# Values estimated by a neural network for real and hypothetical materials (not calculations)

We ran ML-r2SCAN on CrCo2Zn (P4/mmm, #123) and found that its ΔHf is 0.11 eV per atom.
When Sn (100)/1L HfS2 is calculated with ML-r2SCAN+rVV10, the Wad (unrelaxed) is 0.40 J m⁻².
We ran ML-r2SCAN on Mg3SnO (Pm-3m) and found that its average linear thermal expansion coefficient at room temperature is 17.9 ppm/K.
We ran ML-r2SCAN with HSE06 band edges on Mn_{Ge} in ZnGeAs2 (I-42d, #122) (remark: further charges may be stable) and found that its (-/0) level relative to the valence band maximum is 0.25 eV.
We ran ML-HSE06+SOC on GaAs0.25P0.75/In0.125Al0.0625Ga0.8125As0.75P0.25 on Ge(110) (remark: this method failed a lab check) and found that its valence-band edge of the first layer above that of the second layer is -0.13 eV.
We ran ML-r2SCAN on the (332) surface of Ca5Zn2Ga (I4/mcm) and found that its electron work function is 2.95 eV.
When spinel ZnRh2O4 (100) covered by cubic GaN (111)A is calculated with ML-r2SCAN+rVV10 (remark: this method failed a lab check), the work of interfacial separation is 5.00 J m⁻².
When amorphous Al91Si9 oxynitride with 47% N is calculated with ML-r2SCAN+rVV10 (remark: a learned potential made the glass), the formation energy per atom is -2.26 eV per atom.
We ran ML-r2SCAN with HSE06 band edges on the PdIn/ZnO (10-10) interface (remark: this method failed a lab check) and found that its n-type barrier height is 0.10 eV.
We ran ML-r2SCAN with HSE06's shift on glassy Bi0.47La0.29Hf0.24O1.62 (remark: a learned potential made the glass; this method failed a lab check) and found that its predicted Tauc gap is 3.41 eV.
We ran ML-r2SCAN+D3 on glassy As0.16Sb0.14Se0.7 (remark: a learned potential made the glass) and found that its formation energy per atom is -0.04 eV per atom.
We ran ML-r2SCAN on ErPdAl (Pnma) and found that its plasma energy ħω_p is 3.65 eV.
We ran ML-r2SCAN+rVV10 with HSE06 band edges on orthorhombic CoAsS (120) deposited on t-HfO2 (100) and found that its valence-band edge of the film above that of the substrate is 2.06 eV.
When the Co (0001)/MgO (110) interface is calculated with ML-r2SCAN+rVV10 with HSE06 band edges, the n-type barrier height is 3.01 eV.
When MgSiO3 (Pbca) is calculated with ML-r2SCAN, the static εr is 6.8.
We ran ML-HSE06+SOC on the ZnO/InxAl1−xN (x = 0.3125) interface, strained to Mg0.375Zn0.625O (10−10) (remark: this method failed a lab check) and found that its valence-band edge of the first layer above that of the second layer is 0.13 eV.
When largely disordered PbTi on amorphous SiO2 is calculated with ML-r2SCAN (remark: a learned potential made the glass; this method failed a lab check), the effective work function of the metal on the dielectric is 3.95 eV.
We ran ML-r2SCAN+rVV10 on cubic LaS (100) covered by rhombohedral NaInSe2 (10-14) (remark: this method failed a lab check) and found that its work of interfacial separation is 1.11 J m⁻².
We ran ML-r2SCAN+rVV10 on KNa4Y2AgCl12 (P-3m1, #164) and found that its predicted Eg is 4.26 eV.
When Ba2GaF7 (C2/c, #15) is calculated with ML-r2SCAN, the ε∞ is 2.32.
When Si and Zn on each other's sites in La2Zn6Si3 (P-62m) (charge: 0) is calculated with ML-r2SCAN, the total energy change on exchanging the positions of two nearby atoms is 0.74 eV.
When SrLaMnWO6 (I-4, #82) is calculated with ML-r2SCAN+U and HSE06, the static εr is 27.9.
When Ba2BiCoO5 (I4/mmm, #139) is calculated with ML-r2SCAN+U, the effective mass of electrons is 7.3 m_e.
When Rh (100)/1L MoSSe (Se side down) is calculated with ML-r2SCAN+rVV10, the Wad (unrelaxed) is 1.57 J m⁻².
When RbYSnCl6 (P312, #149) is calculated with ML-r2SCAN+rVV10, the effective mass of electrons is 2.42 m_e.
We ran ML-HSE06, on the structure from r2SCAN+rVV10 on SrSb2Te4 (R32, #155) and found that its ε∞ (HSE06) is 17.4.
We ran ML-r2SCAN with HSE06 band edges on the ZrAs/4H-SiC (0001) interface (remark: this method failed a lab check) and found that its n-type barrier height is 1.29 eV.
When glassy silicon lanthanum oxynitride (La/(Si+La) = 0.18, N/(N+O) = 0.22) is calculated with ML-HSE06 (remark: a learned potential made the glass), the predicted Eg including tail states is 4.65 eV.
We ran ML-HSE06 on the (110) surface of Y3O4Br (P2/c) (from the bulk band edges) and found that its ionisation energy is 6.76 eV.
We ran ML-r2SCAN on the (110) surface plane of ordered Ga1.5Al1.5O4 (P-1, #2) (from the bulk band edges) and found that its ionisation energy is 6.37 eV.
When Cl_{Hf} in CsAl2Hf2F15 (C2, #5) is calculated with ML-HSE06 (remark: further charges may be stable), the (0/+) level relative to the valence band maximum is 2.56 eV.
We ran ML-r2SCAN on HoGaSn (Pnma, #62) and found that its incompressibility is 70 GPa.